Values estimated by a neural network for real and hypothetical materials (not calculations).

Crystal, Symmetry, Method, Shear modulus [GPa]
Sr3CaZn2F12, P-4m2, ML-r²SCAN, 28
VSb(SO3)4, P21/c, ML-r²SCAN, 21
Sr3GaFSn2, P3m1, ML-r²SCAN, 27
Mg2Ti3VS8, Amm2, ML-r²SCAN, 35